Approximate values from a learned model for known or invented materials (not first-principles results)

| crystal | method | remark | unrelaxed work of separation [J/m²] |
|---|---|---|---|
| Sr3Au deposited on silica | ML-r²SCAN | a learned potential made the glass | 2.56 |